A fitted model's guesses for materials that may not exist (not first-principles results).

Crystal & Symmetry & Method & Static k value \\
\hline
C$_{13}$H$_{15}$ClO$_7$ & P1, No. 1 & ML-r2SCANh & 3.83 \\